Machine-learning estimates, not calculations

Within estimated r²SCAN+rVV10, the orthorhombic iron monoboride (001)/tetragonal Si$_3$Ge (210) [diamond structure (310)] interface (remark: this method failed a lab check: work of separation) is found to have a work of separation W$_{sep}$ of 2.72 J/m^2.